Rough figures, taken from calculations and perturbed at random.

The valence band lineup (Ge2Sb2Te5 measured from Ga2O3) obtained with approximate r2SCAN+rVV10 with HSE06 band edges for P-3m1 Ge2Sb2Te5(0001) on R-3c Ga2O3(0001) is 2.0 eV.
This section concerns a film of silica(100) (I-42d) on cubic titanium nickel tin (110), whose valence band lineup (SiO2 measured from TiNiSn) in approximate r2SCAN+rVV10 with HSE06 band edges is -3.9 eV.
In the case of P42/mnm SnO2(100) on Fd-3m Ge(110), the valence band lineup (SnO2 measured from Ge) from approximate r2SCAN+rVV10 with HSE06 band edges is -3.38 eV.
For a film of tetragonal copper indium diselenide (101) on tetragonal Ba2ZrS4(110), the valence band lineup (CuInSe2 measured from Ba2ZrS4) expected from approximate r2SCAN+rVV10 with HSE06 band edges is about 0.9 eV.
In the case of a film of titanium dioxide (112) (I41/amd) on tetragonal Sr3Ti2O7(001), the valence band lineup (TiO2 measured from Sr3Ti2O7) from approximate r2SCAN+rVV10 with HSE06 band edges is -2.26 eV.
For the valence band lineup (Ca3SiO measured from BAs) of a film of orthorhombic Ca3SiO(100) on cubic boron arsenide (110), approximate r2SCAN+rVV10 with HSE06 band edges yields 1.3 eV.
[approximate r2SCAN+rVV10 with HSE06 band edges] The valence band lineup (La2O3 measured from HfO2) for a film of trigonal lanthanum oxide (0001) on cubic hafnium oxide (111) is 1.3 eV.
With exchange and correlation described by approximate r2SCAN+rVV10 with HSE06 band edges, the valence band lineup (Ga2AsP measured from Sr4As2O) for a film of tetragonal Ga2AsP(001) [zincblende (100)] on tetragonal Sr4As2O(001) is -0.2 eV.
When a film of tetragonal AlGaAs2(001) [zincblende (100)] on tetragonal bismuth oxybromide (001) is treated with approximate r2SCAN+rVV10 with HSE06 band edges, the valence band lineup (AlGaAs2 measured from BiOBr) is 3.36 eV.
For a film of hafnium oxide (100) (Pca21) on cubic boron arsenide (110), the valence band lineup (HfO2 measured from BAs) at the approximate r2SCAN+rVV10 with HSE06 band edges level of theory is -3.52 eV.
For the valence band lineup (PrScO3 measured from TlF) for a film of orthorhombic praseodymium scandate (001) on orthorhombic thallium fluoride (001) (remark: 4f levels left out), the approximate r2SCAN+rVV10 with HSE06 band edges value is about -0.22 eV.
In the approximate r2SCAN+rVV10 with HSE06 band edges description of a film of cubic magnesium phosphide (100) on tetragonal barium titanate (100), the valence band lineup (Mg3P2 measured from BaTiO3) is 2.5 eV.
In approximate r2SCAN+rVV10 with HSE06 band edges, the valence band lineup (Ga2Te5 measured from BaCu2Se2) associated with a film of tetragonal digallium pentatelluride (101) on orthorhombic BaCu2Se2(100) is -0.31 eV.
Modelling a film of tetragonal Ba2ZrO4(001) on tetragonal HgCdTe2(001) [zincblende (100)] with approximate r2SCAN+rVV10 with HSE06 band edges, one finds that the valence band lineup (Ba2ZrO4 measured from HgCdTe2) is -1.37 eV.
